Neural-network predictions for real and hypothetical materials (not calculations).

Calculations on melt-quenched amorphous As0.43Te0.43Ga0.14 with an ML model of a learned potential yield a density (d) of 5.2 g cm⁻³.
With ML-r²SCAN and r²SCAN+rVV10, we obtain for LaScSrTe4 (space group P2/m, No. 10) a static dielectric constant κ of 16.
With ML-HSE06+SOC, we obtain for the InN/Mg0.125Cd0.1875Zn0.6875O heterojunction grown on Al0.1875Ga0.8125N(10−10) (remark: this method failed a lab check) a conduction band discontinuity ΔEc (positive if higher in Mg0.125Cd0.1875Zn0.6875O) of 0.7 eV.
With ML-r²SCAN+rVV10, we obtain for NdGaCl4 (space group Pmmm) a hole effective mass mh* of 1.0 m_e.
Calculations on Pa-3 ZnSe2(100) on P-4m2 InGaSb2(100) [zincblende (110)], fit 2 with ML-r²SCAN+rVV10 with HSE06 band edges yield a valence band discontinuity ΔEv (positive if higher in ZnSe2) of -0.6 eV.
With ML-r²SCAN+rVV10 with HSE06 band edges, we obtain for P-6m2 TaN(10-10) on P-43m Cu3TaS4(110) (remark: this method failed a lab check) an electron injection barrier of 2.1 eV.
With ML-r²SCAN+rVV10, we obtain for the GeNaNbO5(100) surface (space group C2/m, No. 12) an ionization potential of 6.9 eV.
Calculations on Sc on Y's site in YBO2Se (space group Cmc21) with ML-HSE06 (remark: further charges may be stable) yield a trap level Et − Ev (0/-) of 3.1 eV.
With ML-r²SCAN on a learned potential's paths, we obtain for Ba diffusing interstitially in Ba2O6SnZr (space group Fm-3m, No. 225) (ion charge: 2, path: the easiest) a diffusion energy barrier of 0.8 eV.
Calculations on the (110) surface of Tm2Nb5Te9 (space group I4/m) with ML-r²SCAN yield a workfunction of 4.2 eV.
Calculations on the H2HfO4Sr(100) surface (space group P2_1/c, No. 14) with ML-r²SCAN+rVV10 yield an ionization potential of 5.6 eV.
Calculations on melt-quenched amorphous Y0.53Zr0.47O1.73 with ML-r²SCAN with HSE06's shift (remark: a learned potential made the glass; this method failed a lab check) yield an estimated optical band gap (Tauc) of 5.2 eV.
Calculations on hexagonal CdS (10-10) grown on trigonal ZrSe2 (0001) with ML-r²SCAN+rVV10 with HSE06 band edges yield a valence band discontinuity ΔEv (positive if higher in CdS) of -0.4 eV.
Calculations on the AsInMnO5(111) surface (space group P4/nmm, No. 129) with ML-r²SCAN+U+rVV10 yield a surface energy of 0.9 J m-2.
With ML-r²SCAN+rVV10, we obtain for the NiSi2 (111)–GeSe monolayer interface an unrelaxed work of separation W_sep of 1.1 J m-2.
Calculations on the Cd (10-10)–GeS monolayer interface with ML-r²SCAN+rVV10 yield an unrelaxed work of separation W_sep of 0.5 J m-2.
With ML-r²SCAN+rVV10, we obtain for Pb (111) deposited on GeO2 (110) (rutile structure) (remark: this method failed a lab check) a W_sep of 0.8 J m-2.
With ML-r²SCAN, we obtain for Te dissolved in Al at 850 K a grain-boundary segregation free energy ΔG_seg of -1.1 eV.
Calculations on Cs3K2Tl10B5S15 (space group P21/m) with ML-r²SCAN+rVV10 yield an average electron effective mass of 0.7 m_e.
Calculations on melt-quenched amorphous gallium titanium oxynitride (Ga0.93Ti0.07O1.194N0.227) with ML-HSE06 (remark: a learned potential made the glass) yield an estimated band gap (tail states included) of 3.5 eV.
Calculations on substitutional Al on the Ga site in GaO3Y (space group Pnma, No. 62) with ML-r²SCAN with HSE06 band edges (remark: further charges may be stable) yield a trap level Et − Ev (+/0) of 0.8 eV.
Calculations on the orthorhombic NiSi (001)/hexagonal CuScO2 (10-10) interface with ML-r²SCAN+rVV10 with HSE06 band edges (remark: this method failed a lab check) yield an electron injection barrier of 1.5 eV.
Calculations on interstitial Cu in Sr(NO3)2 (space group Pa-3) with ML-HSE06 (remark: further charges may be stable) yield a trap level Et − Ev (+/0) of 4.4 eV.
With ML-r²SCAN, we obtain for a film of crystalline Ti3V on HfO2 (remark: a learned potential made the glass; this method failed a lab check) a WF_eff of 3.6 eV.